Machine-learning estimates, not calculations

When the Ti_Al-C_i pair in α-Al2O3 (R-3c) is calculated with ML-estimated HSE06 (remark: shallow levels aren't counted), the 0/-1 level, VBM-referenced is 4.7 eV.
We ran ML-estimated HSE06 on a K atom occupying a Hf site paired with Li substituting for Hf in monoclinic HfO2 (P21/c) (remark: shallow levels aren't counted) and found that its thermodynamic 0/-1 level above the valence band is 1.19 eV.
When a nearest-neighbor pair of a Ni_i interstitial and substitutional Zn on the C sublattice in 4H-SiC is calculated with estimated HSE06 (remark: shallow levels aren't counted), the +2/+1 ionization level above the VBM is 0.31 eV.
When a complex of the gallium vacancy and an oxygen interstitial in β-Ga2O3 is calculated with ML-predicted HSE06 (remark: shallow levels aren't counted), the transition level above valence band (+1/0) is 1.58 eV.
We ran estimated HSE06 on Br replacing an O atom next to Zr in place of one La atom in hexagonal La2O3 (remark: shallow levels aren't counted) and found that its 0/-2 thermodynamic level (from VBM) is 4.87 eV.